ML-r2SCAN+rVV10 gives Ag3 Ga2 P3 (space group P4̄m2, #115) a plasma frequency of 1.3 eV.
ML-DFT-r2SCAN predicts that Mg5S3Se2 (space group I-4m2) has an electron band mass of 0.27 m_e.
ML-DFT-r2SCAN gives PrAu9Zn3 (space group C2/m) a bulk modulus B_0 of 125 GPa.
ML-DFT-r2SCAN predicts that As3 Ca1 N3 Sr1 (space group I4/mcm, #140) has an electronic contribution to the dielectric constant of 7.2.